Machine-learning estimates, not calculations

We ran surrogate r2SCAN+rVV10 on P-3m1 Ba3MgNb2O9(0001) on R-3c InF3(01-12) and found that its interface separation energy is 0.9 J/m2.
We ran surrogate r2SCAN+rVV10 on Y(0001) on NiSi(011) (MnP structure) (remark: this method has passed no lab check, and failed one on pairs that react) and found that its work of interfacial separation per unit area is 3.5 J/m2.
We ran surrogate r2SCAN+rVV10 on the cubic VTc(100)/orthorhombic SrCO<sub>3</sub>(001) interface (remark: this method failed a lab check: work of separation) and found that its interface separation energy is 1.4 J/m2.
We ran surrogate r2SCAN+rVV10 on the orthorhombic Mo<sub>2</sub>C(101)/orthorhombic ZnSiN<sub>2</sub>(100) interface (remark: this method failed a lab check: work of separation) and found that its interface separation energy is 2.6 J/m2.
When Al(111) on BeAl<sub>2</sub>O<sub>4</sub>(101) is calculated with surrogate r2SCAN+rVV10 (remark: this method failed a lab check: a work of adhesion's change between two substrates), the work of interfacial separation per unit area is 1.1 J/m2.
We ran surrogate r2SCAN+rVV10 on the cubic Mo(110)/tetragonal RuO<sub>2</sub>(100) interface and found that its interface separation energy is 4.8 J/m2.
We ran surrogate r2SCAN+rVV10 on the hexagonal CdS(10-10)/orthorhombic RuSb<sub>2</sub>(101) interface and found that its interface separation energy is 1 J/m2.
When CuPd(110) on LiCl(110) is calculated with surrogate r2SCAN+rVV10 (remark: this method failed a lab check: a work of adhesion's change between two substrates), the work of interfacial separation per unit area is 0.7 J/m2.
We ran surrogate r2SCAN+rVV10 on the orthorhombic Pd<sub>3</sub>B(110)/cubic ThSe(100) interface and found that its interface separation energy is 2.5 J/m2.
We ran surrogate r2SCAN+rVV10 on the tetragonal Zr<sub>2</sub>Si(101)/tetragonal AgAlS<sub>2</sub>(110) interface (remark: this method failed a lab check: work of separation) and found that its interface separation energy is 1.9 J/m2.
We ran surrogate r2SCAN+rVV10 on the cubic GaAs(100)/cubic KMgF<sub>3</sub>(110) interface and found that its interface separation energy is 0.5 J/m2.
When the hexagonal Y<sub>5</sub>Si<sub>3</sub>(0001)/hexagonal WN(10-10) interface is calculated with surrogate r2SCAN+rVV10, the interface separation energy is 2.1 J/m2.
We ran surrogate r2SCAN+rVV10 on Pmn21 TaIrTe4(001) on Fm-3m NiSi2(111) and found that its interface separation energy is 0.6 J/m2.
When the hexagonal NiAs(10-10)/SiO<sub>2</sub>(100) (I-42d) interface is calculated with surrogate r2SCAN+rVV10 (remark: this method failed a lab check: work of separation), the interface separation energy is 1.4 J/m2.
We ran surrogate r2SCAN+rVV10 on P63/mmc Hf(10-11) on P4/nmm PbBrF(001) (remark: this method failed a lab check: work of separation) and found that its interface separation energy is 1.5 J/m2.
We ran surrogate r2SCAN+rVV10 on the monoclinic NbSe<sub>3</sub>(001)/cubic CuS<sub>2</sub>(110) interface and found that its interface separation energy is 0.5 J/m2.
We ran surrogate r2SCAN+rVV10 on Pb(001) on polar orthorhombic hafnia-type HfO<sub>2</sub>(100) (remark: this method failed a lab check: a work of adhesion's change between two substrates) and found that its work of interfacial separation per unit area is 0.4 J/m2.
We ran surrogate r2SCAN+rVV10 on Fm-3m YPo(100) on Fm-3m Au(111) and found that its interface separation energy is 2 J/m2.
We ran surrogate r2SCAN+rVV10 on the cubic LaBi(100)/cubic GaN(100) interface (remark: this method failed a lab check: work of separation) and found that its interface separation energy is 2.8 J/m2.
When Fm-3m LaH2(110) on Im-3m Cr(100) is calculated with surrogate r2SCAN+rVV10, the interface separation energy is 1.4 J/m2.
When the cubic ThRh<sub>3</sub>(100)/tetragonal Cu<sub>2</sub>CdGeSe<sub>4</sub>(001) interface is calculated with surrogate r2SCAN+rVV10 (remark: this method failed a lab check: work of separation), the interface separation energy is 2.9 J/m2.
We ran surrogate r2SCAN+rVV10 on the orthorhombic Cu<sub>3</sub>Al(100)/rhombohedral LiPb(01-12) interface and found that its interface separation energy is 1.6 J/m2.
We ran surrogate r2SCAN+rVV10 on the trigonal CaZn<sub>2</sub>As<sub>2</sub>(10-11)/tetragonal BaTiO<sub>3</sub>(100) interface and found that its interface separation energy is 1.2 J/m2.
When the tetragonal Hf<sub>3</sub>Si<sub>2</sub>(110)/tetragonal InBi(102) interface is calculated with surrogate r2SCAN+rVV10, the interface separation energy is 2.4 J/m2.
When the tetragonal In(001)/tetragonal Ta<sub>4</sub>N<sub>5</sub>(100) interface is calculated with surrogate r2SCAN+rVV10, the interface separation energy is 1.6 J/m2.
When the cubic Th(111)/hexagonal SrPd<sub>5</sub>(11-21) interface is calculated with surrogate r2SCAN+rVV10, the interface separation energy is 3.7 J/m2.
We ran surrogate r2SCAN+rVV10 on the orthorhombic NiSi(001)/cubic C(111) interface (remark: this method failed a lab check: work of separation) and found that its interface separation energy is 4.2 J/m2.
We ran surrogate r2SCAN+rVV10 on Pm-3m ScPd3(110) on P6222 NbSi2(10-10) and found that its interface separation energy is 4.7 J/m2.
We ran surrogate r2SCAN+rVV10 on the tetragonal IrO<sub>2</sub>(101)/tetragonal GeO<sub>2</sub>(110) interface (remark: this method failed a lab check: work of separation) and found that its interface separation energy is 1.2 J/m2.
We ran surrogate r2SCAN+rVV10 on Pm-3m Ca3SnO(110) on F-43m BeTe(110) and found that its interface separation energy is 0.6 J/m2.
When the rhombohedral ZrCl<sub>2</sub>(0001)/rhombohedral RbTmO<sub>2</sub>(0001) interface is calculated with surrogate r2SCAN+rVV10, the interface separation energy is 0.2 J/m2.
When the cubic Rh(111)/tetragonal Hf<sub>3</sub>Te<sub>2</sub>(001) interface is calculated with surrogate r2SCAN+rVV10, the interface separation energy is 1.6 J/m2.